Approximate values from a learned model for materials that may not exist (not simulated directly):

ML-r2SCAN+rVV10 run on MgPd(100) deposited on MnIr(110) (remark: this method failed a lab check) finished: work of separation = 3.75 J/m²